# Predictions of a model fitted to DFT for possibly hypothetical materials (not calculations)

formula & space group & theory & hole eff. mass [mₑ] \\
\hline
rhombohedral HfO$_{6}$Sb$_{2}$Tl$_{2}$ & R$\bar{3}$m & ML-r²SCAN+rVV10 & 1.1 \\
tetragonal H$_{4}$Li$_{2}$Pt & I4/mmm & ML-r²SCAN & 1.1 \\
RbNa7Ge2S8 & I4/mmm & ML-r²SCAN & 3.0 \\
monoclinic O$_{5}$Ru$_{2}$Zn & C2/c & ML-r²SCAN+U & 2.8 \\
monoclinic BiGeS$_{4}$ & Pm & ML-r²SCAN & 1.5 \\
monoclinic Cu$_{3}$LiO$_{6}$Zr$_{2}$ & C2/m & ML-r²SCAN & 4 \\
monoclinic Ba$_{2}$Fr$_{2}$Li$_{4}$O$_{5}$ & C2/m & ML-r²SCAN & 4 \\
rhombohedral Be$_{2}$PoTe & R3m & ML-r²SCAN+rVV10 & 0.4 \\
trigonal AgCeCl$_{6}$Rb & P$\bar{3}$1c & ML-r²SCAN+rVV10 & 23 \\
tetragonal La$_{2}$O$_{3}$Te$_{2}$Ti$_{2}$ & I$\bar{4}$ & ML-r²SCAN & 6 \\
BaSr2Te2MoO12 & P2 & ML-r²SCAN & 9 \\
Cs3VO2S2 & Pbcm & ML-r²SCAN+rVV10 & 5 \\